{"compound": "YSc10Cu3Pt5", "space_group": "Pnma", "method": "ML-DFT-r2SCAN", "ρλ product along the best axis [×10⁻¹⁶ Ω m²]": 22}
{"compound": "Ti2Nb2C3", "space_group": "R-3m, No. 166", "method": "ML-DFT-r2SCAN", "ρλ product along the best axis [×10⁻¹⁶ Ω m²]": 17}
{"compound": "Ba4Sc8AlInAg6", "space_group": "P-4m2", "method": "ML-DFT-r2SCAN", "ρλ product along the best axis [×10⁻¹⁶ Ω m²]": 25}
{"compound": "CaScRh2Si2C", "space_group": "Cm", "method": "ML-DFT-r2SCAN", "ρλ product along the best axis [×10⁻¹⁶ Ω m²]": 14}